Properties predicted by machine learning for known or invented materials (not calculations):

an ML model of a dielectric-dependent hybrid + SOC gives β-Al1.5In0.5O3/β-Al0.5Ga1.5O3 on β-Lu0.25Ga1.75O3(010) (remark: this method failed a lab check) a ΔE_c (second layer relative to the first layer) of -0.33 eV.
an ML model of a dielectric-dependent hybrid + SOC predicts that the KNbO₃/LaScₓY₁₋ₓO₃ (x = 0.25) heterojunction on a (001) Ba₀.₅Pb₀.₅Sn₀.₅Ti₀.₅O₃ substrate (remark: this method failed a lab check) has a ΔE_c (second layer relative to the first layer) of 3.67 eV.